ML-r2SCAN predicts that Y2MgAlFeCu2Ag in F-43m, #216 has a G of 31.7 GPa.
ML-r²SCAN+rVV10 predicts that FeTe6Br12 in R-3, #148 has a G of 6.5 GPa.
ML-r2SCAN gives IrGa4Ge3Sb4O24 in Pmm2, #25 a G of 117 GPa.
ML-r2SCAN predicts that SmTlSbPS6 in Pc has a G of 11.6 GPa.
ML-r²SCAN+rVV10 gives Sc12Fe3Sb15Pd9Au in P-43m a G of 46.0 GPa.
ML-r²SCAN+U predicts that K2Mo4O13 in Pc, #7 has a G of 19.1 GPa.
ML-r2SCAN predicts that CaCo2Pt10Ge3 in P4/mmm has a G of 69 GPa.
ML-r2SCAN predicts that SrMgZnGa2 in I-4m2 has a G of 36.0 GPa.